Surrogate-model predictions for possibly hypothetical materials (not first-principles results).

compound; theory; remark; volumetric mass density [g/cm³]
amorphous N51Si49 oxynitride with 47% N; ML-r2SCAN+rVV10; a learned potential made the glass; 3.2
non-crystalline Si-Al-Ge-O (cation ratio Si:Al:Ge = 70:18:12); ML-r2SCAN+rVV10; a learned potential made the glass; 2.5
amorphous Ge69In16W8Zn7 oxide; ML-r2SCAN+rVV10; a learned potential made the glass; 4.7
non-crystalline (Al0.68In0.32)2O3; ML-r2SCAN+rVV10; a learned potential made the glass; 4.5
non-crystalline Al-Si-Ca-O (cation ratio Al:Si:Ca = 75:15:10); ML-r2SCAN+rVV10; a learned potential made the glass; 3.0
non-crystalline B-Y-P-O (cation ratio B:Y:P = 61:24:15); ML-r2SCAN+rVV10; a learned potential made the glass; 3.1
amorphous Fe52C14As26P8; ML-r2SCAN; a learned potential made the glass; 6.4
amorphous Sb12Ge10Te78; ML-r2SCAN+rVV10; a learned potential made the glass; 5.7
non-crystalline Zn-Sn-Hf-O (cation ratio Zn:Sn:Hf = 47:46:7); ML-r2SCAN+rVV10; a learned potential made the glass; 6.5
amorphous Lu57La43 oxynitride with 13% N; ML-r2SCAN+rVV10; a learned potential made the glass; 7.8
non-crystalline Zn-W-Ga-O (cation ratio Zn:W:Ga = 73:18:9); ML-r2SCAN+rVV10; a learned potential made the glass; 5.9
non-crystalline Si23.4Al8B5.1O57.1N6.3; ML-r2SCAN+rVV10; a learned potential made the glass; 2.4
non-crystalline Nb16.4Hf11.9Al9O31.3N31.3; ML-r2SCAN+rVV10; a learned potential made the glass; 6.5
amorphous Co44Se56; ML-r2SCAN+rVV10; a learned potential made the glass; 5.9
non-crystalline Zn-P-O (cation ratio Zn:P = 71:29); ML-r2SCAN+rVV10; a learned potential made the glass; 4.4
non-crystalline molybdenum-nickel-boron (25 at.% Mo, 15 at.% Ni and 60 at.% B); ML-r2SCAN; a learned potential made the glass; 7.3
amorphous In45Zn33Si15Sn7 oxide; ML-r2SCAN+rVV10; a learned potential made the glass; 5.8
non-crystalline Y/Ca/Na-doped SiO2 (10 cation % Y, 9 cation % Ca and 5 cation % Na); ML-r2SCAN+rVV10; a learned potential made the glass; 2.7
amorphous titanium-copper-silicon (47 at.% Ti, 19 at.% Cu and 34 at.% Si); ML-r2SCAN; a learned potential made the glass; 5.0
amorphous Fe75B22C3; ML-r2SCAN; a learned potential made the glass; 7.3
non-crystalline Si22.3Ge10.8Al4.1O44N18.9; ML-r2SCAN+rVV10; a learned potential made the glass; 3.1
non-crystalline Si-doped Ga2O3 (23 cation % Si); ML-r2SCAN+rVV10; a learned potential made the glass; 4.4
amorphous As7Se91Sn2; ML-r2SCAN+rVV10; a learned potential made the glass; 4.3
non-crystalline Nb-Ba-Zr-O (cation ratio Nb:Ba:Zr = 63:28:9); ML-r2SCAN+rVV10; a learned potential made the glass; 4.8
non-crystalline Sn-Si-W-O (cation ratio Sn:Si:W = 69:25:6); ML-r2SCAN+rVV10; a learned potential made the glass; 5.4
non-crystalline Si30.6K9.1O49.4N10.9; ML-r2SCAN+rVV10; a learned potential made the glass; 2.4
non-crystalline germanium-antimony-sulfur (52 at.% Ge, 28 at.% Sb and 20 at.% S); ML-r2SCAN+rVV10; a learned potential made the glass; 5.0
non-crystalline Ti-Al-Sc-O (cation ratio Ti:Al:Sc = 52:40:8); ML-r2SCAN+rVV10; a learned potential made the glass; 3.7
amorphous W67Hf33 oxide; ML-r2SCAN+rVV10; a learned potential made the glass; 6.2
non-crystalline Al-Hf-Ta-O (cation ratio Al:Hf:Ta = 57:26:17); ML-r2SCAN+rVV10; a learned potential made the glass; 6.2
non-crystalline Si22.8Zr9.9Ca8.2Al2.1O17.7N39.3; ML-r2SCAN+rVV10; a learned potential made the glass; 3.6
non-crystalline Ge-Zr-Ti-Nb-O (cation ratio Ge:Zr:Ti:Nb = 66:16:14:4); ML-r2SCAN+rVV10; a learned potential made the glass; 4.0